Approximate values: calculated results with some random noise added.

For the vacancy–H complex (v_O–H_i) in tetragonal SrTiO3 (remark: sensitive to the host's soft mode; the perfect host can distort, which the reference lacks; the atom fills the vacancy), approximate DFT-HSE06 gives the binding energy (positive if they attract) (between neutral defects) as about 1.76 eV.
Based on approximate DFT-r2SCAN, the transition level above valence band (+2/+1) for the C–C complex (C_O–C_Si) in quartz (SiO2) (P3221) is estimated at 0.64 eV.
At the approximate PBE0 level, the binding energy (positive if they attract) (Al_Zr(0) + Ge_Zr(+1) → Al_Zr–Ge_Zr(+1)) for the Al–Ge complex (Al_Zr–Ge_Zr) in monoclinic ZrO2 (P21/c) (remark: the host may rearrange around Al_Zr–Ge_Zr(+1)) is 0.28 eV.
Method: approximate r²SCAN+rVV10 with HSE06 band edges; property: conduction offset (film less substrate); structure: orthorhombic Ca3VN3(001) covered by cubic SiGe(110); value: about 0.10 eV.
According to approximate DFT-r2SCAN, the binding energy (positive if they attract) (v_W(0) + v_W(0) → v_W–v_W(0)) for a tungsten divacancy (v_W–v_W) in 2H-WSe2 equals about 2.1 eV.
[approximate DFT-r2SCAN] The lowest energy found relative to the nearest pair (charge +2, 3.35 Å apart) for the Si–vacancy complex (Si_Ge–v_O) in rutile GeO2 is 0.2 eV.
Checked the approximate DFT-HSE06 migration barrier (within the (0 0 1) plane) for Ga migration by the vacancy mechanism in ZnO (P63mc, wurtzite, on Zn's site, paired with a vacancy of Zn, charge -1) and got about 1.46 eV.
Method: approximate DFT-HSE06; property: valence band offset (Ge less Si0.25Ge0.75); structure: the interface of Ge on Si0.25Ge0.75(001) (remark: the alloy is an ordered stand-in); value: 0.07 eV.
Q: What is the approximate DFT-r2SCAN top of the highest hop in which the guest moves for v_Ta-mediated Mn_Ta diffusion in rock-salt TaC (remark: The lowest form has the vacancy as far from the guest as the definition allows, so they may repel, and be kept together only by the definition)? A: about 2.18 eV.
Method: approximate DFT-HSE06; property: binding energy (positive if they attract) (Zn_Al(-1) + Cu_i(+2) → Zn_Al–Cu_i(+1)); structure: Zn on Al's site next to interstitial Cu in α-Al2O3 (R-3c) (remark: Zn_Al–Cu_i can rearrange into a lower defect); value: 1.41 eV.
[approximate DFT-r2SCAN] The segregation energy (from the interior of Al0.5Ga0.5As) for Sn_Al or Sn_Ga at the Al0.5Ga0.5As/GaAs(001) interface (1.56×10¹⁴ per cm²) is about 0.03 eV.
What does approximate DFT-r2SCAN give for the segregation energy (from the interior of Si) of substitutional Se on the Si site at the GaP/Si(001) interface (1.69×10¹⁴ per cm²)? -0.22 eV.
The approximate PBE0 number for the transition level above valence band (+1/0) of interstitial O in β-Si3N4 (P63/m) is about 0.0 eV.
Checked the approximate DFT-r2SCAN transition level above valence band (0/-1) for the O–vacancy complex (O_As–v_As) in B3 AlAs (remark: the host may rearrange around O_As–v_As(0); the host may rearrange around O_As–v_As(-1); O_As–v_As can rearrange into a lower defect) and got about 1.3 eV.
In approximate dielectric-dependent hybrid with spin–orbit coupling, the electron barrier from the first layer into the second associated with the La0.5Y0.5GaO3–sodium niobate heterointerface, (001) orientation, at the in-plane lattice constant of NaNbO3 (remark: this method failed a lab check: barrier for electrons) is -2.79 eV.
Approximate DFT-HSE06 partition energy (inside Al0.25Ga0.75As less inside GaAs) for Ge_Al or Ge_Ga at the Al0.25Ga0.75As/GaAs(001) interface (1.56×10¹⁴ per cm²): 0.03 eV.
Using approximate DFT-r2SCAN, we find that the migration barrier (in all three dimensions) for Cl migration by the interstitial mechanism in In2O3 (Ia-3, bixbyite, charge +1) is about 1.11 eV.
